ML-DFT (r2SCAN) gives Ti2FeCuNi2Ag18 (space group Pmma, #51) a bulk resistivity at room temperature of 21.8 μΩ·cm. ML-DFT (r2SCAN) predicts that Zr5Cu3Pd3Ru4Pt7 (space group P4/mmm, #123) has a bulk resistivity at room temperature of 18.3 μΩ·cm.